Estimates from a network trained on simulations.

With ML-r2SCAN+U and HSE06, we obtain for monoclinic Tc5Cu6O16 (C2) a maximum shear piezoelectric coefficient d of 6.2 pC/N.